Approximate values from a learned model for known or invented materials (not simulated directly):

compound, symmetry, system, method, remark, result
CuGa3As2Se2, No. 115, "manganese replacing copper, in the growth that favours it most", ML-r²SCAN with HSE06 band edges, further charges may be stable, formation energy ΔEf with the Fermi level at the center of the bandgap 0.15 eV
Sr5In2Se6, No. 166, platinum replacing indium, "an ML model of the study of a defect (r²SCAN, against HSE06's band edges)", further charges may be stable, E_f(defect) at EF = (EV + EC)/2 for the most favorable chemical potentials 1.68 eV
BZO, No. 140, "aluminum replacing zirconium, in the growth that favours it most", ML-r²SCAN with HSE06 band edges, further charges may be stable, formation energy ΔEf with the Fermi level at the center of the bandgap 0.33 eV
Ba2ScTaO6, No. 225, "lithium replacing oxygen, in the growth that favours it most", ML-r²SCAN with HSE06 band edges, further charges may be stable, formation energy ΔEf with the Fermi level at the center of the bandgap -0.20 eV
CdZn4Se4Te, Imm2, "Se on Te's site, in the growth that favours it most", ML-r²SCAN with HSE06 band edges, further charges may be stable, formation energy ΔEf with the Fermi level at the center of the bandgap -0.13 eV
AgIn5S8, F-43m, "Sr on Ag's site, in the growth that favours it most", ML-r²SCAN with HSE06 band edges, further charges may be stable, formation energy ΔEf with the Fermi level at the center of the bandgap 0.30 eV
GeSi, No. 216, "antimony replacing germanium, in the growth that favours it most", ML-r²SCAN with HSE06 band edges, further charges may be stable, formation energy ΔEf with the Fermi level at the center of the bandgap 0.84 eV
MgCN2, R-3m, "S on N's site, in the growth that favours it most", ML-r²SCAN with HSE06 band edges, further charges may be stable, formation energy ΔEf with the Fermi level at the center of the bandgap 4.66 eV
Mg2CdZnO4, No. 121, "magnesium-on-zinc antisite, in the growth that favours it most", ML-r²SCAN with HSE06 band edges, further charges may be stable, formation energy ΔEf with the Fermi level at the center of the bandgap 0.09 eV
MgGa2SiSb4, No. 121, "vacant magnesium site, in the growth that favours it most", ML-r²SCAN with HSE06 band edges, further charges may be stable, formation energy ΔEf with the Fermi level at the center of the bandgap 1.40 eV
cadmium tetraphosphide, No. 14, "oxygen replacing phosphorus, in the growth that favours it most", ML-r²SCAN with HSE06 band edges, further charges may be stable, formation energy ΔEf with the Fermi level at the center of the bandgap 1.61 eV
aluminium tantalate, No. 13, hydrogen in an interstitial position, "an ML model of the study of a defect (r²SCAN, against HSE06's band edges, with one trapped carrier's self-interaction removed)", further charges may be stable, E_f(defect) at EF = (EV + EC)/2 for the most favorable chemical potentials 0.40 eV
Au3PSe3S, Cm, "interstitial Se, in the growth that favours it most", ML-r²SCAN with HSE06 band edges, further charges may be stable, formation energy ΔEf with the Fermi level at the center of the bandgap 1.20 eV
ZrO2, Pca21, "interstitial Li, in the growth that favours it most", ML-r²SCAN with HSE06 band edges, further charges may be stable, formation energy ΔEf with the Fermi level at the center of the bandgap -0.11 eV
ZnSnN2, Pna21, O on N's site, "an ML model of the study of a defect (r²SCAN, against HSE06's band edges)", further charges may be stable, E_f(defect) at EF = (EV + EC)/2 for the most favorable chemical potentials -0.25 eV
Zn2SnGeP4, I-4, Bi on Sn's site, "an ML model of the study of a defect (r²SCAN, against HSE06's band edges)", further charges may be stable, E_f(defect) at EF = (EV + EC)/2 for the most favorable chemical potentials 1.59 eV
CuKZrSe3, No. 63, "nickel replacing zirconium, in the growth that favours it most", ML-r²SCAN with HSE06 band edges, further charges may be stable, formation energy ΔEf with the Fermi level at the center of the bandgap 0.95 eV
Cd4Te2SeS, No. 121, barium in an interstitial position, "an ML model of the study of a defect (r²SCAN+rVV10, against HSE06's band edges)", further charges may be stable, E_f(defect) at EF = (EV + EC)/2 for the most favorable chemical potentials 1.69 eV
Al2O3, Pbcn, Nb on O's site, "an ML model of the study of a defect (r²SCAN, against HSE06's band edges)", further charges may be stable, E_f(defect) at EF = (EV + EC)/2 for the most favorable chemical potentials 5.83 eV
FeSe2, Pnnm, "Te on Se's site, in the growth that favours it most", ML-r²SCAN with HSE06 band edges, further charges may be stable, formation energy ΔEf with the Fermi level at the center of the bandgap 0.58 eV
CdZnTe2, No. 33, "silver replacing cadmium, in the growth that favours it most", ML-r²SCAN+rVV10 with HSE06 band edges, further charges may be stable, formation energy ΔEf with the Fermi level at the center of the bandgap 0.02 eV
Cu2AlBS4, I-4, "Be on B's site, in the growth that favours it most", ML-r²SCAN with HSE06 band edges, further charges may be stable, formation energy ΔEf with the Fermi level at the center of the bandgap -0.39 eV
ruthenium diantimonide, No. 58, "carbon replacing antimony, in the growth that favours it most", ML-r²SCAN with HSE06 band edges, further charges may be stable, formation energy ΔEf with the Fermi level at the center of the bandgap 3.98 eV
CuAu-ordered copper aluminum sulfide, -, thulium replacing aluminum, "an ML model of the study of a defect (r²SCAN+rVV10, against HSE06's band edges)", further charges may be stable, E_f(defect) at EF = (EV + EC)/2 for the most favorable chemical potentials 1.09 eV
bismuth orthotantalate, No. 2, sulfur in an interstitial position, "an ML model of the study of a defect (r²SCAN, against HSE06's band edges)", further charges may be stable, E_f(defect) at EF = (EV + EC)/2 for the most favorable chemical potentials 3.00 eV
Ag2CdZn3Ga2S8, No. 1, "lithium replacing zinc, in the growth that favours it most", ML-r²SCAN with HSE06 band edges, further charges may be stable, formation energy ΔEf with the Fermi level at the center of the bandgap 0.00 eV
TiSnO4, Cm, "Sb on Sn's site, in the growth that favours it most", ML-r²SCAN with HSE06 band edges, further charges may be stable, formation energy ΔEf with the Fermi level at the center of the bandgap -1.18 eV
Sr2O(CN2), No. 166, "sulfur replacing nitrogen, in the growth that favours it most", ML-r²SCAN with HSE06 band edges, further charges may be stable, formation energy ΔEf with the Fermi level at the center of the bandgap 3.64 eV
Ga3AlN4, No. 8, germanium replacing aluminum, "an ML model of the study of a defect (r²SCAN, against HSE06's band edges)", further charges may be stable, E_f(defect) at EF = (EV + EC)/2 for the most favorable chemical potentials -0.03 eV
Rb12Zn4Co2W6N21, No. 12, "nitrogen interstitial, in the growth that favours it most", ML-r²SCAN with HSE06 band edges, further charges may be stable, formation energy ΔEf with the Fermi level at the center of the bandgap 2.38 eV
BaMg2Sb2, P-3m1, "interstitial Cr, in the growth that favours it most", ML-r²SCAN+rVV10 with HSE06 band edges, further charges may be stable, formation energy ΔEf with the Fermi level at the center of the bandgap 1.32 eV
gallium(III) arsenide, No. 216, "magnesium replacing gallium, in the growth that favours it most", ML-r²SCAN+rVV10 with HSE06 band edges, further charges may be stable, formation energy ΔEf with the Fermi level at the center of the bandgap 0.34 eV